Estimated by a model fitted to DFT

| Formula | Functional | Interfacial work of separation [J m⁻²] |
|---|---|---|
| tetragonal Nb$_{3}$B$_{2}$(100) deposited on hexagonal Y$_{5}$Si$_{3}$(10$\bar{1}$0) | ML-r2SCAN+rVV10 | 3.33 |